## (100) Ag4Zn2Ga5 surface in C2/m, monoclinic
ML-DFT (r2SCAN) results
ΔE_O* (r2SCAN): 0.11 eV

## (100) Gd2Zr3Zn4 surface in P2_1/c, monoclinic
ML-DFT (r2SCAN) results
ΔE_O* (r2SCAN): -3.11 eV

## AlZr3 in Fm-3m, (110) surface
ML-RPBE results
N adsorption energy (RPBE): -2.71 eV

## (111) MgTaNb2 surface in Cmme, orthorhombic
ML-RPBE results
energy of adsorption of CH3 (GGA-RPBE): 0.18 eV

## SiC9 in Pnnm, (001) surface
ML-RPBE results
energy of adsorption of CO (GGA-RPBE): -0.46 eV

## (210) HfRhGe surface in Pnma, orthorhombic
ML-RPBE results
Cl adsorption energy (RPBE): -1.62 eV

## (111) MnBe2VAu2 surface in F-43m, cubic
ML-DFT (r2SCAN) results
ΔE_F* (r2SCAN): -2.02 eV

## (102) Y4AgSe2S surface in P2/m, monoclinic
ML-RPBE results
N adsorption energy (RPBE): -1.03 eV